Estimated by a model fitted to DFT

## 6H SiC(0001)A on P63mc AlN(0001)B
surrogate r²SCAN+rVV10 results
work of separation: 7.04 J/m²

## Ti6Ge5 (010) with a HfMo2 (100) overlayer
surrogate r²SCAN+rVV10 results
work of separation: 3.81 J/m²

## Bi2Ir2O7 (100) with an Ag (111) overlayer
surrogate r²SCAN+rVV10 results
work of separation: 1.05 J/m²

## ZnGeO3 (0001) with a SrSn2As2 (0001) overlayer
surrogate r²SCAN+rVV10 results
remark: this method failed a lab check: work of separation
work of separation: 0.47 J/m²

## RbLaS2 (10-11) with a TlBiS2 (10-11) overlayer
surrogate r²SCAN+rVV10 results
work of separation: 0.83 J/m²

## Fm-3m Al(110) on Cmce Ga(001)
surrogate r²SCAN+rVV10 results
work of separation: 1.5 J/m²

## InSe (0001) (P63/mmc) with a cubic C (111) overlayer
surrogate r²SCAN+rVV10 results
work of separation: 1.51 J/m²

## Sr (001)/YVO4 (100)
surrogate r²SCAN+rVV10 results
remark: this method failed a lab check: a work of adhesion's change between two substrates
work of separation: 1.1 J/m²

## Pd7Se2 (001) with a ZrPtGe (100) overlayer
surrogate r²SCAN+rVV10 results
work of separation: 4.18 J/m²

## P6222 TaGe2(10-11) on Fm-3m Al(110)
surrogate r²SCAN+rVV10 results
work of separation: 2.23 J/m²

## BaSnO3 (100) with a BaMoO3 (111) overlayer
surrogate r²SCAN+rVV10 results
remark: this method failed a lab check: work of separation
work of separation: 2.92 J/m²

## MgF2 (100) with a TaSb2 (001) overlayer
surrogate r²SCAN+rVV10 results
remark: this method failed a lab check: work of separation
work of separation: 0.61 J/m²

## Cmcm YGe3(001) on P63/mmc Ti(0001)
surrogate r²SCAN+rVV10 results
work of separation: 3.36 J/m²

## Pb (111) with a Nb2GaC (0001) overlayer
surrogate r²SCAN+rVV10 results
work of separation: 2.65 J/m²

## Ni (001)/HfGeO4 (112)
surrogate r²SCAN+rVV10 results
remark: this method failed a lab check: a work of adhesion's change between two substrates
work of separation: 2.19 J/m²

## Pnma Nb2C(201) on P63/mmc Ti2AlN(0001)
surrogate r²SCAN+rVV10 results
work of separation: 4.57 J/m²